Machine-learning estimates, not calculations

{"formula": "HfO2", "sg": "Pca21", "case": "Zr on the Hf sublattice as a nearest neighbour of the F interstitial", "xc": "estimated HSE06", "neutral-state association energy [eV]": 0}